Estimated by a model fitted to DFT

| formula | space group | case | method | result |
|---|---|---|---|---|
| rhombohedral LaAlO3 | R-3c | O on La's site next to Re on La's site | ML-estimated DFT-HSE06 | binding energy (neutral pair from neutral constituents, isolated defects minus complex) 2.51 eV |
| corundum (Al2O3) | - | nitrogen–tungsten defect pair (N_O–W_Al) | ML-predicted DFT-HSE06 | binding energy (N_O^{1-} + W_Al^{1+} ⇌ (N_O–W_Al)^{0}, isolated defects minus complex) 1.38 eV |